According to an ML model of the study of adsorption in HSE06 (starting from r2SCAN+rVV10's structures), the Al2Pu3Se3O6 (100) surface (#45) has a HSE06 adsorption energy of CO of -0.64 eV.
According to ML-r2SCAN+rVV10 with HSE06 band edges, the Fe2O3 (10-11)/BeSiN2 (010) interface has a hole barrier from Fe2O3 into BeSiN2 of 0.00 eV.
According to ML-HSE06 with spin–orbit coupling, Ga0.1875Al0.8125P/ZnTe0.0625Se0.9375 on a (001) GaAs substrate (remark: this method failed a lab check) has a hole barrier from Al0.8125Ga0.1875P into ZnSe0.9375Te0.0625 of 0.03 eV.
At the ML-r2SCAN+rVV10 level, Hf6BaN8 (#10) shows an ω_p of 3.49 eV.